However they are worded, all statements below give machine-learned estimates of the named method's results, not calculations or measurements. Some random noise has been added.

With ML-predicted r2SCAN+rVV10, the relaxed adhesion energy (work per area to split the interface, minimized over which surface keeps the impurity) for the Pt3Sn(111)/CaF2(111) interface after the addition of 0.58 ML of chlorine (remark: this method failed a lab check: a work of adhesion's change between two substrates) is 0.31 J m-2.
ML-predicted r2SCAN+rVV10 relaxed separation energy per unit area for the Cu(001)/SnO2(110) interface with oxygen at an areal density of 3.5 nm^-2 (remark: this method failed a lab check: a work of adhesion's change between two substrates): 1.71 J m-2.
Next is C54-type TiSi2(001) coated with Sn(100), with 9.4e14 silicon atoms per square centimetre at the boundary (remark: this method has passed no lab check, and failed one on pairs that react), where ML-predicted r2SCAN+rVV10 puts the work of adhesion (energy per area to part the interface into relaxed surfaces, leaving the impurity where the energy is lower) at 1.06 J m-2.
What does ML-predicted r2SCAN+rVV10 give for the relaxed work of adhesion of Ag(111) on Ti-terminated Ti5Si3(10-11) with 4.9 atoms/nm² of oxygen where the two meet (remark: this method has passed no lab check, and failed one on pairs that react)? 1.3 J m-2.
We consider Au(111)/Pt-terminated PtCoO2(0001) with 6.3 hydrogen atoms per square nanometre between film and substrate (remark: not checked against measurements), for which the ML-predicted DFT-r2SCAN work of separation is 1.6 J m-2.
Going by ML-predicted r2SCAN+rVV10, the separation energy per unit area (after relaxation, impurity kept on the side that minimizes the energy) for the Re(0001)-on-MgO(110) interface carrying sulfur at an areal density of 2.3 nm^-2 (remark: this method failed a lab check: a work of adhesion's change between two substrates) should be 1.1 J m-2.
Within ML-predicted DFT-r2SCAN, the relaxed separation energy per unit area for the Ir(111)/baddeleyite-type ZrO2(001) interface with fluorine at 0.15 monolayer coverage (remark: not checked against measurements) comes to 1.24 J m-2.
Going by ML-predicted r2SCAN+rVV10, the impurity-modified work of separation for Ni(111) deposited over fluorine at a dose of 9.0e14 cm^-2 on RuO2(100) (remark: this method has passed no lab check, and failed one on pairs that react) should be about 1.4 J m-2.
The table lists the ML-predicted r2SCAN+rVV10 relaxed work of adhesion for Cu(001) on MgB2(10-11) with zirconium at an areal density of 12.4 nm^-2 between them (remark: this method has passed no lab check, and failed one on pairs that react) as 3.73 J m-2.
For reference, the ML-predicted DFT-r2SCAN work of separation after relaxation for Ni(111) on N-terminated Ta2N(-12-11) with fluorine at an areal density of 3.9 nm^-2 where the two meet (remark: not checked against measurements) is 1.7 J m-2.
